A fitted model's guesses (not first-principles results):

1. Ta<sub>6</sub>NiBi<sub>2</sub> [P-62m, No. 189]: ML-r²SCAN bulk modulus −V(∂P/∂V) 160 GPa
2. RbCr<sub>14</sub>In<sub>8</sub>Ni<sub>21</sub> [P3, No. 143]: ML-GGA-PBEsol DOS at the Fermi level 0.78 per eV per atom
3. GeSe<sub>2</sub>O<sub>5</sub> [C2/c, No. 15]: ML-r²SCAN+rVV10 and r²SCAN intensity of the strongest infrared line 1192 km/mol
4. Pb(SeCN)Cl [Pnma]: ML-r²SCAN shifted to the HSE06 gap 589 nm birefringence 0.42